Properties predicted by machine learning for real and hypothetical materials (not calculations):

We ran ML-r²SCAN on a-W–Te–Se (6 at.% W, 43 at.% Te and 51 at.% Se) (remark: a learned potential made the glass) and found that its static dielectric constant is 21.9.

We ran ML-r²SCAN on a-HfSiON (28.2 at.% Hf, 8.4 at.% Si, 43.7 at.% O and 19.7 at.% N) (remark: a learned potential made the glass) and found that its static dielectric constant is 18.1.